Approximate values: calculated results with some random noise added.

In the approximate HSE06 description of N on O's site next to Ta on Hf's site in monoclinic HfO2 (P21/c), the metastable Ec − ε(+1/0) is about 4.27 eV.
Approximate HSE06 | P replacing Ge or Si at the interface between Si0.5Ge0.5 and the Si(110) substrate (1.19×10¹⁴/cm²) (remark: the alloy is an ordered stand-in) | relative solute energy in bulk Si0.5Ge0.5 (solute in bulk Si taken as zero) | about 0.03 eV
If you need the impurity transfer energy from bulk In0.5Ga0.5As to bulk In0.5Al0.5As for C in place of As at the interface of In0.5Al0.5As on In0.5Ga0.5As(001) (1.44×10¹⁴ per cm²), approximate r2SCAN gives about -0.03 eV.
We report the approximate HSE06 pairing energy (neutral defects, positive = bound) for the N–C complex (N_O–C_O) in low quartz (silica) as 3.0 eV.
If you need the change in electron Schottky barrier height for In for Si in plane 1 (site 2, with 1 Ti, 1 Ge and 3 Si as neighbours) at a contact of amorphous Ti0.50(Si,Ge)0.50 on Si0.5Ge0.5, wide sample 9, approximate r2SCAN (Ansatz, unrelaxed) gives -0.02 eV.
